Machine-learning estimates, not calculations

We ran ML-HSE06 on Te substituting for O next to interstitial N in monoclinic ZrO2 and found that its complex binding energy, Te_O(+2) + N_i(+3) → Te_O–N_i(+5) is 0.11 eV.
We ran ML-estimated HSE06 on the nearest-neighbour pair of substitutional Se on the P site and substitutional In on the Ga site in zinc-blende GaP and found that its pair binding energy (In_Ga(0) + Se_P(+1) → In_Ga–Se_P(+1)) is 0.03 eV.
When Cu on Hf's site next to Mg on Hf's site in ferroelectric orthorhombic HfO2 is calculated with ML-estimated HSE06, the binding energy (positive if they attract) (between neutral defects) is 1.45 eV.
When the first-neighbour pair formed by substitutional Re on the C site and one O atom in place of a host C atom in C in Fd-3m is calculated with estimated HSE06, the binding energy (positive if they attract) (O_C(-1) + Re_C(+1) → O_C–Re_C(0)) is 6.15 eV.
We ran surrogate HSE06 on the nearest-neighbour configuration of Ga occupying one O site and an interstitial Cu atom in alpha-quartz GeO2 in P3121 and found that its binding energy (positive if they attract) (Fermi level at the conduction band's bottom) is 0.8 eV.
We ran ML-HSE06 on an empty Si lattice site adjacent to substitutional As on the O site in α-quartz SiO2 and found that its binding energy when E_F lies at mid-gap is 8.1 eV.
When a single Cl atom replacing C directly beside a single Be atom replacing Si in 3C-SiC is calculated with surrogate HSE06, the pair binding energy (Be_Si(-2) + Cl_C(+1) → Be_Si–Cl_C(-1)) is 3.13 eV.
When the Cl_O-F_i pair in monoclinic Ga2O3 is calculated with ML-estimated HSE06, the binding energy (positive if they attract) (Cl_O(+1) + F_i(+1) → Cl_O–F_i(+2)) is 0.04 eV.